Machine-learning estimates, not calculations

Crystal  System  Theory  Pair binding energy (neutral defects, positive means attraction) [eV]
wurtzite zinc monoxide  complex formed by K incorporated on the Zn sublattice and the C interstitial  ML-estimated HSE  2.78